Formula; Symmetry; Case; Functional; Remark; Result
LiEuS2; R-3m; -; ML-r²SCAN+rVV10; -; heat of formation -1.84 eV per atom
orthorhombic Ba2WRe2O12; Pmma; -; ML-DFT-r2SCAN; -; bulk modulus K 35.1 GPa
Hf; P63/mmc; dilute Cu solute; ML-DFT-r2SCAN; -; heat of solution with respect to the pure elemental solute 0.66 eV
Tl solute in Ni at 800 K; -; -; ML-DFT-r2SCAN; -; GB segregation free energy -0.96 eV
BN (0001) [P6_3/mmc]/RbSmS2 (0001) [R-3m] heterojunction; -; -; ML-r²SCAN+rVV10 with HSE06 band edges; 4f levels left out; VBO (BN relative to RbSmS2) -4.34 eV
Pm-3m HoRh(110) on P-4m2 CdZnTe2(100) [zincblende (110)]; -; -; ML-r²SCAN+rVV10 with HSE06 band edges; "this method failed a lab check; 4f levels left out"; Schottky barrier height for electrons 0.37 eV
melt-quenched amorphous Sb0.33Se0.35S0.32; -; -; ML-r²SCAN+rVV10; a learned potential made the glass; formation energy -0.13 eV per atom
LiYF4 (101) (scheelite type)/Ir (111) interface; -; -; ML-r²SCAN+rVV10; this method failed a lab check; ideal work of separation 0.49 J/m^2
tetragonal MnSc2Se6; I4_122; -; ML-r²SCAN+rVV10; without LO-TO splitting; ω_max(Γ) 280 cm⁻¹
monoclinic Sc2O15; C2/c; Sc-on-O antisite (Sc_O); an ML model of the study of a defect (r²SCAN+rVV10, against HSE06's band edges); further charges may be stable; defect formation energy E_f (E_F at midgap, most favorable chemical potentials) 2.95 eV
hexagonal ordered Zr0.5Ti0.5B2; P6/mmm; (11-21) surface plane; an ML model of the study of adsorption in HSE06 (starting from r²SCAN's structures); -; adsorption energy E_ads of O at the HSE06 level -2.13 eV
tetragonal KGdSi2N4; I-4; -; ML-DFT-r2SCAN; -; bulk modulus K 146 GPa